Estimated by a model fitted to DFT

Formula	Functional	Remark	Result
P63/mcm Sc5Si3(0001) on Cmcm CaAg(010)	ML-predicted r²SCAN+rVV10	-	work of interfacial separation 1.56 J/m2
P6/mmm NbAu2(10-11) on P21/c Pt5Se4(001)	ML-predicted r²SCAN+rVV10	-	work of interfacial separation 2.01 J/m2
rhombohedral GeTe(11$\bar{2}$0)/rock-salt KF(100) interface	ML-predicted r²SCAN+rVV10	-	work of interfacial separation 0.21 J/m2
half-Heusler LiZnP(110)/cubic Rb$_{2}$Se(111) interface	ML-predicted r²SCAN+rVV10	-	work of interfacial separation 0.35 J/m2
C40 NbGe$_{2}$(0001)/trigonal Li$_{2}$CeP$_{2}$(0001) interface	ML-predicted r²SCAN+rVV10	this method failed a lab check: work of separation	work of interfacial separation 1.13 J/m2
Li$_{3}$PO$_{4}$(010) covered by Cd(0001)	ML-predicted r²SCAN+rVV10	this method failed a lab check: a work of adhesion's change between two substrates	work of separation (WoS) 0.37 J/m2
P63/mmc Ti2AlN(0001) on I4/mcm Hf2Ge(101)	ML-predicted r²SCAN+rVV10	-	work of interfacial separation 3.76 J/m2
cubic HfN(100)/tetragonal SnO$_{2}$(100) interface	ML-predicted r²SCAN+rVV10	this method failed a lab check: work of separation	work of interfacial separation 3.51 J/m2
cubic LaSn$_{3}$(111)/cubic AlP(111)A interface	ML-predicted r²SCAN+rVV10	this method failed a lab check: work of separation	work of interfacial separation 1.38 J/m2
cubic HfRu(110)/β-YSF(10$\bar{1}$0) interface	ML-predicted r²SCAN+rVV10	this method failed a lab check: work of separation	work of interfacial separation 1.44 J/m2
trirutile MgSb$_{2}$O$_{6}$(101)/monoclinic HfO$_{2}$(10$\bar{1}$) interface	ML-predicted r²SCAN+rVV10	-	work of interfacial separation 1.51 J/m2
tetragonal TaO$_{2}$(101)/rhombohedral PdCoO$_{2}$(0001) interface	ML-predicted r²SCAN+rVV10	-	work of interfacial separation 4.17 J/m2
tetragonal Ir$_{3}$Si(101)/tetragonal TiH$_{2}$(101) interface	ML-predicted r²SCAN+rVV10	-	work of interfacial separation 3.82 J/m2
cubic CoGa(110)/fluorite-type NiSi$_{2}$(110) interface	ML-predicted r²SCAN+rVV10	-	work of interfacial separation 2.69 J/m2
hexagonal MoC(10$\bar{1}$1)/rhombohedral Bi$_{4}$Se$_{3}$(0001) interface	ML-predicted r²SCAN+rVV10	-	work of interfacial separation 1.44 J/m2
hexagonal Co(0001)/tetragonal ZrSiS(001) interface	ML-predicted r²SCAN+rVV10	-	work of interfacial separation 1.76 J/m2
TiSi$_{2}$(111) [Fddd]/hexagonal Hf$_{5}$Ge$_{3}$(10$\bar{1}$1) interface	ML-predicted r²SCAN+rVV10	-	work of interfacial separation 3.21 J/m2
hexagonal WC(10$\bar{1}$0)/α2-Ti$_{3}$Al(10$\bar{1}$0) interface	ML-predicted r²SCAN+rVV10	-	work of interfacial separation 5.21 J/m2
antifluorite Rh$_{2}$P(100)/hexagonal Hf(0001) interface	ML-predicted r²SCAN+rVV10	-	work of interfacial separation 5.93 J/m2
tetragonal Ti$_{5}$Si$_{4}$(101)/tetragonal BaS$_{3}$(001) interface	ML-predicted r²SCAN+rVV10	this method failed a lab check: work of separation	work of interfacial separation 2.98 J/m2
Pnma NiSi(011) on Fm-3m LaBi(100)	ML-predicted r²SCAN+rVV10	-	work of interfacial separation 1.53 J/m2
tetragonal ZrS(001)/tetragonal Sr$_{4}$P$_{2}$O(001) interface	ML-predicted r²SCAN+rVV10	this method failed a lab check: work of separation	work of interfacial separation 0.41 J/m2
cubic LiCl(100)/cubic BaO(100) interface	ML-predicted r²SCAN+rVV10	-	work of interfacial separation 0.36 J/m2
hexagonal NiAs(10$\bar{1}$0)/B2 YAg(111) interface	ML-predicted r²SCAN+rVV10	-	work of interfacial separation 3.05 J/m2